# Properties predicted by machine learning for known or invented materials (not simulated directly)

In2Te3 (space group R-3m), In and Te on each other's sites, charge: 0; ML-r2SCAN+rVV10; defect formation energy E<sub>form</sub> of a closely spaced antisite pair: 1.7 eV
Co2ScGe (space group Fm-3m), Co and Sc on each other's sites, charge: 0; ML-r2SCAN; defect formation energy E<sub>form</sub> of a closely spaced antisite pair: 2.4 eV
HfTiAs (space group I4/mmm), As_Ti + Ti_As antisite pair, charge: 0; ML-r2SCAN+rVV10; defect formation energy E<sub>form</sub> of a closely spaced antisite pair: 3.8 eV
Sr<sub>2</sub>BiFeO<sub>6</sub> (space group P2<sub>1</sub>/c), Bi_Sr + Sr_Bi antisite pair, charge: 0; ML-r2SCAN+U; defect formation energy E<sub>form</sub> of a closely spaced antisite pair: 1.6 eV